calcium orthovanadate (100) on a tetragonal zirconia(001) substrate was studied in ML-r2SCAN+rVV10 with HSE06 band edges, where its VBO (Ca3V2O8 relative to ZrO2) equals 0.26 eV.